However they are worded, all statements below give machine-learned estimates of the named method's results, not calculations or measurements. Some random noise has been added.

According to ML-r2SCAN+rVV10, the relaxed work of separation (cost per unit area of detaching the film, with the impurity on the more favourable face) for an interface holding 6.3e14 atoms/cm² of B between Ag(111) and HfO2(001) (baddeleyite structure) (remark: this method failed a lab check: a work of adhesion's change between two substrates) equals 0.70 J/m².
As for a film of TiN(001) on TaSi2(10-11) (C40 structure) with B at 7.2 atoms per nm² at the interface (remark: this method has passed no lab check, and failed one on pairs that react), the relaxed interfacial work of separation with ML-r2SCAN+rVV10 comes out at 1.9 J/m².
Within the ML-r2SCAN+rVV10 approximation, the impurity-modified work of separation for Rh(111) in contact with MnP-type PtSi(011) across an interface containing 12.9 N atoms per square nanometre (remark: this method has passed no lab check, and failed one on pairs that react) takes the value about 1.4 J/m2.
In the ML-r2SCAN+rVV10 description of PtCoO2(01-12) (delafossite structure) coated with Au(001), with 12.7 atoms/nm² of Cr at the boundary (remark: this method has passed no lab check, and failed one on pairs that react), the work of separation after relaxation is about 3.2 J/m².
For reference, the ML-r2SCAN+rVV10 relaxed separation energy per unit area for the RuAl(110)/rock salt-type NaCl(110) stack with O at 13.7 atoms per nm² between the layers (remark: this method failed a lab check: a work of adhesion's change between two substrates) is about 0.7 J/m².
The relaxed adhesion energy (work per area to split the interface, minimized over which surface keeps the impurity) for Au(111) on Ta3N5(011) (pseudobrookite structure) with 1/2 ML of Cl trapped beneath the film (remark: not checked against measurements), according to ML-r2SCAN, is 0.6 J/m².
For the relaxed work of separation for the Cu(001)/ScB2(10-11) (aluminium diboride structure) interface after the addition of Mg at a dose of 4.8e14 cm^-2 (remark: this method has passed no lab check, and failed one on pairs that react), the ML-r2SCAN+rVV10 value is about 2.9 J/m2.
If you need the relaxed adhesion energy (work per area to split the interface, minimized over which surface keeps the impurity) for a layer of W(110) on a substrate of rock salt-type MgO(110) with Mg impurities at 1.3e15 cm⁻² sandwiched between them (remark: not checked against measurements), ML-r2SCAN gives 1.4 J/m2.
Question: For GeO2(0001) (quartz structure) covered first with 3.6e14 atoms/cm² of B and then with Ir(111) (remark: not checked against measurements), what is the relaxed separation energy per unit area in ML-r2SCAN? Answer: 0.1 J/m2.
The ML-r2SCAN+rVV10 data give the relaxed interfacial work of separation for TiAl(101)/Ti-ended Ti2SnC(0001) (211 MAX structure) with C at an areal density of 2.9 nm^-2 between film and substrate (remark: this method has passed no lab check, and failed one on pairs that react) as 4.6 J/m².
Going by ML-r2SCAN+rVV10, the relaxed work of adhesion for Rh(001) deposited over 1.3e15 Ti atoms per square centimetre on AlF3(10-10) (rhombohedral trifluoride structure) (remark: this method failed a lab check: a work of adhesion's change between two substrates) should be 1.2 J/m2.
The relaxed film-substrate work of separation obtained with ML-r2SCAN for the TiN(001)/PtSi(011) (MnP structure) stack with 4.3 O atoms per square nanometre between the layers (remark: not checked against measurements) is 1.1 J/m2.
The work of separation that ML-r2SCAN assigns to W(110) bonded to rock salt-type TiN(110) with 11.2 atoms of O per square nanometre in between (remark: not checked against measurements) is 2.17 J/m².
The table lists the ML-r2SCAN relaxed separation work for the Pd(111)/ζ-Fe2N-type Mo2C(101) boundary decorated with an amount of Cr equivalent to 1/4 ML (remark: not checked against measurements) as 3.8 J/m2.
